None of the values below was calculated or measured; each is a machine-learned estimate of what the named method would yield. Some random noise has been added.

ML-DFT-r2SCAN segregation energy per dopant atom for Ge on the Si sublattice at the interface of silicon (001) with an overlayer of trichromium silicide (remark: an idealized interface): -0.15 eV.
Within the ML-DFT-r2SCAN approximation, the segregation energy (dopant energy at the best interface site minus that inside the semiconductor) for an interface between PdSn and silicon (111) containing the Au interstitial (remark: an idealized interface) takes the value -3.13 eV.
Within the ML-DFT-HSE06 approximation, the trapping energy (energy released when the neutral cluster binds one more neutral interstitial) for a vacancy decorated with two Zn on adjacent substitutional sites in Si with an interstitial Li atom attached takes the value 2.1 eV.
For a system consisting of an extra Mn atom between lattice sites at the interface of Si₃Ge (001) with an overlayer of amorphous hafnium oxide (remark: an idealized interface; a learned potential made the glass), the ML-DFT-r2SCAN segregation energy (dopant energy at the best interface site minus that inside the semiconductor) is about 0.3 eV.
If ML-r2SCAN+rVV10 is used for the tungsten (110)/niobium monoxide (110) interface after the addition of 1.1e15 atoms/cm² of O (remark: this method has passed no lab check, and failed one on pairs that react), the resulting work of separation after relaxation is 2.2 J/m^2.
For the segregation energy of interstitial Ti at the plane of contact between thallium and silicon (001) (remark: an idealized interface), ML-DFT-r2SCAN yields about -0.3 eV.
Result for the Mn_i defect at the interface of Hf₃Si₂ on silicon (001) (remark: an idealized interface), ML-DFT-r2SCAN level, interfacial dopant segregation energy: -2.3 eV.
The ML-DFT-HSE06 value of the E_bind for neutral pair from neutral constituents (> 0 is attractive) for the niobium-phosphorus pair (Nb_i–P_Hf) in orthorhombic hafnium oxide (Pca2_1) is 4.40 eV.
For P at a site normally held by Si in the interfacial region of lanthanum disilicide/SiGe (001) (remark: an idealized interface), we find the ML-DFT-r2SCAN segregation energy to be about -1.9 eV.
